compound & symmetry & functional & predicted band gap [eV] \\
\hline
PbMnF$_4$ & #150 & ML-r2SCAN & 3.2 \\